# Learned estimates of DFT results for known or invented materials

[ML-r²SCAN] MnAg₂ (#191), (11-20) surface plane: workfunction = 4.31 eV
[ML-GGA-PBEsol] ScPt (Fm-3m), (211) surface: workfunction = 3.52 eV
[ML-r²SCAN] CaCd2 (Imma), (211) surface: workfunction = 3.38 eV
[ML-r²SCAN] NaGa3Ge (P4/mmm), (115) surface: workfunction = 3.87 eV
[ML-r²SCAN+rVV10] La₂GaSb (#63), (0 1 0) surface plane: workfunction = 3.71 eV
[ML-GGA-PBEsol] V₂W₂C₃ (#12), (1 0 -1) surface plane: workfunction = 4.25 eV
[ML-r²SCAN] ordered Ti₀.₅Zr₀.₅ (#63), (0 1 0) surface plane: workfunction = 3.77 eV
[ML-GGA-PBEsol] YMgZn₁₁ (#12), (1 1 -2) surface plane: workfunction = 4.22 eV
[ML-r²SCAN+rVV10] RuCa₂ (#58), (1 1 0) surface plane: workfunction = 2.68 eV
[ML-r²SCAN] Rh2ScN3 (P-3m1), (01-12) surface: workfunction = 3.92 eV
[ML-r²SCAN+rVV10] V₅Ni₄P₄ (#87), (1 1 0) surface plane: workfunction = 4.23 eV
[ML-r²SCAN] Sc6Co2Ru (Immm), (101) surface: workfunction = 3.62 eV